Estimated by a model fitted to DFT

compound, theory, remark, W_sep [J m⁻²]
Pm-3m LiTl(111) on I-42d CuGaS2(110), estimated r2SCAN+rVV10, this method failed a lab check: work of separation, 1.12
CrB-type TaB(010) on a cubic CdF2(110) substrate, estimated r2SCAN+rVV10, this method failed a lab check: work of separation, 2.89
Pm-3n Mo3Ge(100) on Fm-3m Cs2TeBr6(100), estimated r2SCAN+rVV10, this method failed a lab check: work of separation, 0.52
hexagonal V2AlC(0001) on a cubic HoTe(100) substrate, estimated r2SCAN+rVV10, -, 2.35
Ag(111) on top of Ta-terminated Ta2N(0001) (ε-Fe2N type), estimated r2SCAN+rVV10, "this method has passed no lab check, and failed one on pairs that react", 3.22
P-6m2 WC(10-10) on Pm-3m NdHg(100), estimated r2SCAN+rVV10, -, 3.5
hexagonal TaSi2(0001) on a trigonal SnS2(0001) substrate, estimated r2SCAN+rVV10, this method failed a lab check: work of separation, 1.37
CaCu5-type YCo5(0001) on a fcc Rh(100) substrate, estimated r2SCAN+rVV10, -, 4.47
L12 VRh3(110) on a cubic CuCl(110) substrate, estimated r2SCAN+rVV10, this method failed a lab check: work of separation, 2.45
cubic CoAl(100) on a trigonal Sc2C(0001) substrate, estimated r2SCAN+rVV10, -, 4.37
Pb(001) on top of YSi(010) (CrB type), estimated r2SCAN+rVV10, "this method has passed no lab check, and failed one on pairs that react", 1.3
cubic InP(100) on a cubic LaN(100) substrate, estimated r2SCAN+rVV10, -, 1.24
monoclinic BaBiO3(001) on a hexagonal AlN(0001)B substrate, estimated r2SCAN+rVV10, -, 2.44
tetragonal WB(112) on a half-Heusler ZrCoBi(100) substrate, estimated r2SCAN+rVV10, this method failed a lab check: work of separation, 3.43
I4/mcm Cr5B3(112) on R-3m Sb2Te3(0001), estimated r2SCAN+rVV10, this method failed a lab check: work of separation, 2.75
rock-salt InTe(111) on a δ-NbN(100) substrate, estimated r2SCAN+rVV10, -, 1.03